Estimated by a model fitted to DFT

ML-HSE06 run on 4H-SiC, one Ti atom in place of a host Si atom paired with an interstitial Mn atom at nearest-neighbour distance finished: energy gain upon Ti_Si(0) + Mn_i(+1) → Ti_Si–Mn_i(+1) = 0.79 eV
estimated HSE06 run on polar orthorhombic HfO2, Si_O substitution beside Be on the Hf site finished: binding energy (positive if they attract) (Be_Hf(-2) + Si_O(-2) → Be_Hf–Si_O(-4)) = 0.16 eV